Calculated results with some random noise added

compound & symmetry & system & method & remark & result \\
\hline
cubic Y2O3 & - & nearest-neighbor pair of Ge replacing an Y atom and F in place of one O atom & approximate HSE06 & - & +2/0 thermodynamic level (from VBM) 3.02 eV \\
monoclinic ZrO2 & - & nearest-neighbor pair of substitutional scandium on the zirconium sublattice and a La_Zr substitution & approximate HSE06 & the host may rearrange around La_Zr–Sc_Zr(0) & binding energy (positive if they attract) (between neutral defects) 1.4 eV \\
HfZrO4 & Pc & nearest-neighbour pair of a single Ta atom replacing Hf and Ga on the Hf sublattice, an ordered alloy & approximate HSE06 & - & binding energy associated with Ga_Hf(0) + Ta_Hf(+1) → Ga_Hf–Ta_Hf(+1) 0.14 eV \\
Si-I & - & Au-on-Si substitution immediately neighbouring H at an interstitial site & approximate HSE06 & - & energy of the -1/-2 transition above the valence band top 0.35 eV \\
zinc-blende ZnSe & - & vacant selenium site paired with interstitial hydrogen & approximate HSE06 & - & defect-pair binding energy for v_Se(0) + H_i(+1) → v_Se–H_i(+1) 2.36 eV \\
4H-silicon carbide & - & defect pair of vanadium on the silicon site and a silicon-site vacancy & approximate HSE06 hybrid DFT & vanadium_Si–v_Si can rearrange into a lower defect; v_Si can rearrange into a lower defect & binding energy of the complex (($\mathrm{vanadium_{Si}}$–$\mathrm{V_{Si}}$)$^{3-}$ formed from $\mathrm{vanadium_{Si}}^{-}$ + $\mathrm{V_{Si}}^{2-}$, positive if bound) -0.01 eV \\
wurtzite GaN & - & first-neighbour pair formed by As on the N sublattice and the V_N defect & approximate HSE06 & - & complex binding energy for total charge +1 0.62 eV \\
monoclinic Ga2O3 & - & C_O-Mg_Ga complex & approximate HSE06 & the host may rearrange around C_O–Mg_Ga(+1); the host may rearrange around C_O(+2) & binding energy of the +1 complex 0.95 eV \\
wurtzite AlN & P63mc & complex of silicon at an aluminum site and a zirconium atom occupying an aluminum site & approximate HSE06 & - & binding energy in the neutral charge state 1.76 eV \\
θ-Al2O3 & C2/m & N-on-O substitution immediately neighbouring the V_Al defect & approximate HSE06 & N_O–v_Al(+4) may not be converged; N_O–v_Al can rearrange into a lower defect & transition level above valence band (+4/+3) 0.39 eV \\
zinc-blende InP & - & Se_P-H_i pair & approximate HSE06 & - & equilibrium binding energy at mid-gap -0.46 eV \\
garnet Y3Al5O12 & - & As interstitial [-1] & approximate r2SCAN & In r2SCAN a form with the displaced host atom further from the guest, or the host further rearranged, lies up to 0.4 eV below the lowest compact form; The lowest form's or the saddle's largest moves, in the smaller cell and then in HSE06, add up to over 0.8 Å, so HSE06's value is less sure & long-range migration barrier (in all three dimensions) 1.74 eV \\